{"compound": "KCON₄H", "space_group": "P1̄, triclinic", "method": "ML-r²SCAN", "remark": "without LO-TO splitting", "highest optical phonon frequency at Γ [cm⁻¹]": 3104}
{"compound": "Pt₃Sn (111) on β-gallia-type Al₂O₃ (100)", "method": "ML-r²SCAN+rVV10 with HSE06 band edges", "n-type Schottky barrier [eV]": 3.44}
{"compound": "BiSc₀.₅In₀.₅O₃/SrZr₀.₇₅Ti₀.₂₅O₃ heterojunction grown on BiGa₀.₇₅In₀.₂₅O₃(001)", "method": "an ML model of a dielectric-dependent hybrid with spin–orbit coupling", "remark": "this method failed a lab check", "electron barrier from BiSc₀.₅In₀.₅O₃ into SrZr₀.₇₅Ti₀.₂₅O₃ [eV]": -0.01}
{"compound": "1L-WSe₂/NbC (100)", "method": "ML-r²SCAN+rVV10 with HSE06 band edges", "remark": "this method failed a lab check", "n-type Schottky barrier [eV]": 0.35}